Estimates for ideal, clean interfaces

| Compound | Functional | Remark | Work of separation [J/m²] |
|---|---|---|---|
| Ca2SnO4 (010) [Pbam] on a CuPN2 (110) [I-42d] substrate | surrogate r2SCAN+rVV10 | - | 1.81 |
| CuZn (110)/PbWO4 (101) interface | surrogate r2SCAN+rVV10 | this method failed a lab check: a work of adhesion's change between two substrates | 0.54 |
| Fd-3m LaPt2(110) on Pm-3n Mo3Si(110) | surrogate r2SCAN+rVV10 | - | 3.9 |
| P63/mmc Ti3Al(0001) on P63/mmc CuS(0001) | surrogate r2SCAN+rVV10 | - | 4.21 |